Machine-learning estimates, not calculations

We ran estimated r2SCAN+rVV10 on SrAl4O7(001) (C2/c) covered by LaRh2(110) (Fd-3m) (remark: this method failed a lab check: work of separation) and found that its W_sep is 1.78 J/m².

When TiW(111) (Fd-3m) [bcc (111)] covered by Cu3Au(111) (Pm-3m) is calculated with estimated r2SCAN+rVV10, the W_sep is 3.42 J/m².